ML estimates (not simulated directly)

| crystal | space group | case | method | remark | result |
|---|---|---|---|---|---|
| Nb (110) on top of MgCO3 (10−14) | - | - | ML-r2SCAN+rVV10 with HSE06 band edges | - | n-type barrier height 2.14 eV |
| VB2 on GaAs(001) | - | - | ML-r²SCAN | - | γ_int 1.90 J/m2 |
| KTlSb2S4 | R-3, #148 | - | ML-HSE | - | high-frequency dielectric constant 6.61 |
| gallium-silicon-selenium-sulfur glass (7 at.% Ga, 7 at.% Si, 47 at.% Se and 39 at.% S) | - | - | ML-r2SCAN+D3 | a learned potential made the glass | predicted band gap (tail states excluded) 1.68 eV |
| Li3Sr(CO3)(PO4) | P21, #4 | - | ML-HSE | - | high-frequency dielectric constant 2.45 |
| trigonal Te (10-10)/loellingite FeAs2 (101) heterointerface | - | - | ML-r2SCAN+rVV10 with HSE06 band edges | - | VBO (Te − FeAs2) 0.43 eV |
| C2/c Lu2SiO5(20-1) on Ia-3 Ho2O3(110), fit 2 | - | - | ML-r2SCAN+rVV10 | this method failed a lab check | work of interfacial separation 1.93 J/m2 |
| SiS2 | I-42d, #122 | vanadium replacing Si, defect formation energy minimized over growth conditions | ML-r2SCAN with HSE06 band edges | further charges may be stable | defect formation energy with EF halfway between the VBM and CBM 1.00 eV |
| C49 ZrSi2 (010) on an orthorhombic CsS (010) substrate | - | - | ML-r2SCAN+rVV10 with HSE06 band edges | this method failed a lab check | n-type barrier height 1.58 eV |
| SrSiO3 | P-1 | (001) surface, from the bulk band edges | ML-r²SCAN | - | VBM depth below vacuum 6.03 eV |
| WIr3/Ge (110) interface | - | - | ML-r²SCAN | - | γ_int 1.08 J/m2 |
| Pt2OCl2 | I41/amd | (101) surface, from the bulk band edges | ML-r²SCAN | - | VBM depth below vacuum 6.28 eV |